Properties predicted by machine learning for materials that may not exist (not first-principles results).

Q: What does ML-r2SCAN+rVV10 give for Pt(001) on Li3PO4(110) (lithiophosphate structure) (remark: this method failed a lab check)?
A: The ideal work of separation (W_sep) is 0.68 J m-2.

Q: What does ML-r2SCAN+rVV10 give for a film of CuPd (110) on Sc-terminated ScB2 (11−21) (aluminium diboride structure) (remark: this method failed a lab check)?
A: The ideal work of separation (W_sep) is 3.02 J m-2.

Task: estimate the ML-r2SCAN+rVV10 result for a film of Bi (0001) on Ti5Si3 (10−10) (Mn5Si3 structure) (remark: this method failed a lab check).
Answer: ideal work of separation (W_sep) 1.27 J m-2

Q: What does ML-r2SCAN+rVV10 give for a film of Re (0001) on Ta2Si (101) (CuAl2 structure) (remark: this method failed a lab check)?
A: The ideal work of separation (W_sep) is 5.00 J m-2.

Q: What does ML-r2SCAN+rVV10 give for a film of NiAl (110) on ZnWO4 (010) (wolframite structure) (remark: this method failed a lab check)?
A: The ideal work of separation (W_sep) is 0.84 J m-2.

Q: What does ML-r2SCAN+rVV10 give for a film of Zn (0001) on Mo2B (101) (CuAl2 structure) (remark: this method failed a lab check)?
A: The ideal work of separation (W_sep) is 3.14 J m-2.

Q: What does ML-r2SCAN+rVV10 give for a film of In (101) on LiCl (001) (rock salt structure) (remark: this method failed a lab check)?
A: The ideal work of separation (W_sep) is 0.25 J m-2.

Task: estimate the ML-r2SCAN+rVV10 result for a film of Pb (111) on LaGaO3 (120) (orthorhombic perovskite structure) (remark: this method failed a lab check).
Answer: ideal work of separation (W_sep) 0.51 J m-2

Q: What does ML-r2SCAN+rVV10 give for a film of Pb (111) on C (111) (diamond structure) (remark: this method failed a lab check)?
A: The ideal work of separation (W_sep) is 0.48 J m-2.

Q: What does ML-r2SCAN+rVV10 give for a film of Ca (111) on Si3N4 (10−10) (β-silicon nitride structure) (remark: this method failed a lab check)?
A: The ideal work of separation (W_sep) is 2.71 J m-2.

Task: estimate the ML-r2SCAN+rVV10 result for a film of W (110) on HfN (001) (rock salt structure) (remark: this method failed a lab check).
Answer: ideal work of separation (W_sep) 3.76 J m-2

Task: estimate the ML-r2SCAN+rVV10 result for a film of Zr (0001) on Mg2SiO4 (100) (olivine structure) (remark: this method failed a lab check).
Answer: ideal work of separation (W_sep) 1.48 J m-2

Task: estimate the ML-r2SCAN+rVV10 result for Au(111) on RuO2(101) (rutile structure) (remark: this method failed a lab check).
Answer: ideal work of separation (W_sep) 1.13 J m-2

Q: What does ML-r2SCAN+rVV10 give for CuPd(110) on Mg2SiO4(100) (olivine structure) (remark: this method failed a lab check)?
A: The ideal work of separation (W_sep) is 1.05 J m-2.

Q: What does ML-r2SCAN+rVV10 give for a film of CoAl (110) on Sr2TiO4 (001) (K2NiF4 structure) (remark: this method failed a lab check)?
A: The ideal work of separation (W_sep) is 1.00 J m-2.

Task: estimate the ML-r2SCAN+rVV10 result for a film of Ca (111) on Al2O3 (0001) (corundum structure) (remark: this method failed a lab check).
Answer: ideal work of separation (W_sep) 1.61 J m-2

Q: What does ML-r2SCAN+rVV10 give for a film of Al (001) on SiO2 (100) (rutile structure) (remark: this method failed a lab check)?
A: The ideal work of separation (W_sep) is 0.19 J m-2.

Q: What does ML-r2SCAN+rVV10 give for a film of La (111) on Mo-terminated MoB2 (0001) (rhombohedral MoB2 structure) (remark: this method failed a lab check)?
A: The ideal work of separation (W_sep) is 3.17 J m-2.

Q: What does ML-r2SCAN+rVV10 give for a film of In (101) on Sn-terminated CaSnO3 (010) (orthorhombic perovskite structure) (remark: this method failed a lab check)?
A: The ideal work of separation (W_sep) is 1.15 J m-2.

Q: What does ML-r2SCAN+rVV10 give for a film of Pt (001) on LiTaO3 (11−20) (lithium niobate structure) (remark: this method failed a lab check)?
A: The ideal work of separation (W_sep) is 1.40 J m-2.

Task: estimate the ML-r2SCAN+rVV10 result for a film of Pd (111) on MoC (10−11) (tungsten carbide structure) (remark: this method failed a lab check).
Answer: ideal work of separation (W_sep) 4.14 J m-2

Task: estimate the ML-r2SCAN+rVV10 result for a film of V (110) on WO3 (−101) (monoclinic tungsten trioxide structure) (remark: this method failed a lab check).
Answer: ideal work of separation (W_sep) 2.92 J m-2

Task: estimate the ML-r2SCAN+rVV10 result for a film of RuAl (110) on V-terminated V2AlC (0001) (211 MAX structure) (remark: this method failed a lab check).
Answer: ideal work of separation (W_sep) 5.34 J m-2

Task: estimate the ML-r2SCAN+rVV10 result for Na(110) on Y2SiO5(−111) (X2 oxyorthosilicate structure) (remark: this method failed a lab check).
Answer: ideal work of separation (W_sep) 0.65 J m-2